Properties predicted by machine learning for known or invented materials

C₆H₂Ag₂N₂O₄ [P4₃] was studied in ML-r2SCAN+rVV10 shifted to the HSE06 gap, where its refractive index at 589 nm (across c) equals 2.1.

Within ML-r2SCAN shifted to the HSE06 gap + SOC, FrAuI₂ [R3̄m] is found to have a refractive index at 589 nm (across c) of 1.7.

LaHBr₂ [P6₃/mmc] was studied in ML-r2SCAN shifted to the HSE06 gap + SOC, where its refractive index at 589 nm (across c) equals 2.1.

BaV3CdTeO7 [P312] was studied in ML-r2SCAN+rVV10 shifted to the HSE06 gap, where its refractive index at 589 nm (across c) equals 2.5.

Within ML-r2SCAN+U shifted to the HSE06 gap, In2AlVO6 [R3] is found to have a refractive index at 589 nm (across c) of 2.1.

Within ML-r2SCAN+rVV10 shifted to the HSE06 gap, Cs₂IrBr₄F₂ [I4/mmm] is found to have a refractive index at 589 nm (across c) of 1.9.

AgGaSiSe₄ [I4̄] was studied in ML-r2SCAN+rVV10 shifted to the HSE06 gap, where its refractive index at 589 nm (across c) equals 2.8.

Within ML-r2SCAN+U+rVV10 shifted to the HSE06 gap, CsK₂MnBr₅ [I4/mcm] is found to have a refractive index at 589 nm (across c) of 1.8.

KBiP₂S₆ [R3] was studied in ML-r2SCAN shifted to the HSE06 gap, where its refractive index at 589 nm (across c) equals 2.7.

Within ML-r2SCAN+rVV10 shifted to the HSE06 gap, BaSn₂As₂ [P4₂mc] is found to have a refractive index at 589 nm (across c) of 4.8.

Within ML-r2SCAN shifted to the HSE06 gap, La₄HgOSe₆ [P6₃mc] is found to have a refractive index at 589 nm (across c) of 3.0.

Within ML-r2SCAN+rVV10 shifted to the HSE06 gap, ordered Ba₀.₅Ca₀.₅Se [P4/nmm] is found to have a refractive index at 589 nm (across c) of 2.3.